tetragonal AgAlSiO₄(110) surface (space group I4̄) was studied in ML-r2SCAN meta-GGA, where its surface energy per unit area equals 1.31 J/m2.
Within ML-r2SCAN meta-GGA, tetragonal Sr₂LaZn₂ (space group P4/mbm) is found to have a room-temperature resistivity of 101 μΩ·cm.
The interchange of one Al atom and one Hf atom in tetragonal HfAl₂ (space group I4/mmm) (charge: 0) was studied in ML-r2SCAN meta-GGA, where its swap energy ΔE_swap for two nearby atoms equals 2.23 eV.
The (001) surface of YZnSi (space group Pnma) was studied in ML-r2SCAN meta-GGA, where its work function Φ equals 3.56 eV.
Within ML-r²SCAN+rVV10 with HSE06 band edges, a ScSi(111)/SrTe(100) stack, fit 2 (remark: this method failed a lab check) is found to have an n-type barrier height of 0.80 eV.
Within ML-HSE06 + SOC, Ga₀.₃₁₂₅Al₀.₆₈₇₅P/GaSb₀.₁₂₅P₀.₈₇₅, strained to GaAs₀.₃₇₅P₀.₆₂₅ (001) (remark: this method failed a lab check) is found to have an E_c(GaP₀.₈₇₅Sb₀.₁₂₅) - E_c(Al₀.₆₈₇₅Ga₀.₃₁₂₅P) of 0.40 eV.
Within ML-r²SCAN with HSE06's shift, amorphous Hf₀.₅Si₀.₂₃Sc₀.₂₁Al₀.₀₆OxNy (N/(N+O) = 0.5) (remark: a learned potential made the glass; this method failed a lab check) is found to have an estimated Tauc bandgap E_g of 3.61 eV.
Within ML-r2SCAN meta-GGA, dilute-limit Cu incorporation in hexagonal Sc (space group P6/mmm) is found to have an enthalpy of solution from the pure element of 0.14 eV.